# Predictions of a model fitted to DFT for materials that may not exist (not calculations)

We ran ML-r²SCAN on a-SiO2/(Ca,P)Ox/a-HfO2 (Ca:P = 50:50 in the interlayer) (remark: a learned potential made the glass; this method failed a lab check; the HfO2 is largely crystalline) and found that its ΔVth is -0.56 V.